Surrogate-model predictions

[surrogate HSE06] 4H-SiC, Mo at a site normally held by Si paired with Be on the Si sublattice at nearest-neighbour distance: binding energy (positive if they attract) (Be_Si(-2) + Mo_Si(0) → Be_Si–Mo_Si(-2)) = 0.31 eV